| formula | method | remark | result |
|---|---|---|---|
| indium phosphide/Al$_{0.625}$Ga$_{0.375}$As$_{0.9375}$Sb$_{0.0625}$, pseudomorphic on In$_{0.6875}$Ga$_{0.3125}$P(001) | ML-HSE06 + spin-orbit coupling | this method failed a lab check | conduction band discontinuity ΔE$_c$ (positive if higher in Al$_{0.625}$Ga$_{0.375}$As$_{0.9375}$Sb$_{0.0625}$) 0.53 eV |
| In$_{0.4375}$Ga$_{0.5625}$P$_{0.3125}$Sb$_{0.6875}$/In$_x$Al$_{1-x}$As (x = 0.375), pseudomorphic on GaSb(001) | ML-HSE06 + spin-orbit coupling | this method failed a lab check | conduction band discontinuity ΔE$_c$ (positive if higher in In$_{0.375}$Al$_{0.625}$As) 0.16 eV |
| In$_{0.1875}$Ga$_{0.8125}$As$_{0.3125}$Sb$_{0.6875}$/In$_x$Al$_{1-x}$Sb (x = 0.125), pseudomorphic on GaSb(001) | ML-HSE06 + spin-orbit coupling | this method failed a lab check | conduction band discontinuity ΔE$_c$ (positive if higher in In$_{0.125}$Al$_{0.875}$Sb) 0.83 eV |
| gallium phosphide/Al$_{0.125}$Ga$_{0.875}$As$_{0.0625}$Sb$_{0.9375}$, pseudomorphic on InAs(001) | ML-HSE06 + spin-orbit coupling | this method failed a lab check | conduction band discontinuity ΔE$_c$ (positive if higher in Al$_{0.125}$Ga$_{0.875}$As$_{0.0625}$Sb$_{0.9375}$) 0.66 eV |
| Al$_{0.5625}$Ga$_{0.4375}$As$_{0.5625}$P$_{0.4375}$/Al$_{0.0625}$Ga$_{0.9375}$As$_{0.25}$P$_{0.75}$, pseudomorphic on In$_{0.3125}$Ga$_{0.6875}$P(110) | ML-HSE06 + spin-orbit coupling | this method failed a lab check | conduction band discontinuity ΔE$_c$ (positive if higher in Al$_{0.0625}$Ga$_{0.9375}$As$_{0.25}$P$_{0.75}$) 0.15 eV |
| indium arsenide/In$_x$Al$_{1-x}$Sb (x = 0.25), pseudomorphic on GaAs(001) | ML-HSE06 + spin-orbit coupling | this method failed a lab check | conduction band discontinuity ΔE$_c$ (positive if higher in In$_{0.25}$Al$_{0.75}$Sb) 0.59 eV |
| In$_{0.1875}$Ga$_{0.8125}$As$_{0.4375}$Sb$_{0.5625}$/In$_x$Ga$_{1-x}$Sb (x = 0.125), pseudomorphic on In$_{0.75}$Al$_{0.25}$As(001) | ML-HSE06 + spin-orbit coupling | this method failed a lab check | conduction band discontinuity ΔE$_c$ (positive if higher in In$_{0.125}$Ga$_{0.875}$Sb) 0.39 eV |
| magnesium selenide/CdS$_{1-x}$Se$_x$ (x = 0.5), pseudomorphic on In$_{0.232}$Ga$_{0.768}$As(110) | ML-HSE06 + spin-orbit coupling | this method failed a lab check | conduction band discontinuity ΔE$_c$ (positive if higher in CdS$_{0.5}$Se$_{0.5}$) -1.22 eV |